Estimates, from a fitted model

Columns: ML-estimated electronic permittivity; ML-estimated static dielectric constant; ML-estimated bulk modulus [gigapascals]; ML-estimated band gap [eV]
Al5Br7 [Cc] 4.0, 8.0, 12.2, 2.97
Ba12CdGa2Pt3O22 4.4, 15.4, 102, 2.37
NdCdAsO 9, 25.0, 83, 1.71
Zn4Ti3O10 4.8, 26.3, 177, 3.62
InBr2.85Cl0.15 3.8, 8.1, 15.2, 3.51
Tl4Cu2HgBr10 5.0, 13.6, 17.9, 1.57
La3Se7Ta 9, 23.8, 56, 0.93
Sc2CoO4 4.0, 13.2, 184, 3.37